Estimates from a network trained on simulations for known or invented materials.

According to ML-HSE06 with spin–orbit coupling, the Si0.25Ge0.75/Si0.71875Ge0.28125 heterojunction on a (001) Si0.875Ge0.125 substrate (remark: this method failed a lab check) has a CBO (second layer − the first layer) of -0.2 eV. According to ML-HSE06 with spin–orbit coupling, the Al0.3125Ga0.6875As/In0.0625Al0.9375As0.0625P0.9375 heterojunction on a (001) GaAs substrate (remark: this method failed a lab check) has a CBO (second layer − the first layer) of -0.5 eV. At the ML-HSE06 with spin–orbit coupling level, CdS0.375Se0.5625Te0.0625/InAs0.125P0.5625Sb0.3125 on GaSb(110) (remark: this method failed a lab check) shows a CBO (second layer − the first layer) of 0.0 eV. At the ML-HSE06 with spin–orbit coupling level, ZnS0.4375Te0.5625/AlAs0.625Sb0.375 on Al0.625Ga0.375P(001) (remark: this method failed a lab check) shows a CBO (second layer − the first layer) of -0.5 eV.